# A fitted model's guesses for real and hypothetical materials

* body-centered tetragonal In, single silicon impurity atom: ML-DFT (r2SCAN) dissolution energy from the elemental solute 1.2 eV
* Ta in Im-3m, dilute Nb solute: ML-DFT (r2SCAN) dissolution energy from the elemental solute 0.1 eV
* hexagonal Hf in P6_3/mmc, single gallium impurity atom: ML-DFT (r2SCAN) dissolution energy from the elemental solute -0.6 eV
* V in P4132, dilute Zr solute: ML-DFT (r2SCAN) dissolution energy from the elemental solute 1.0 eV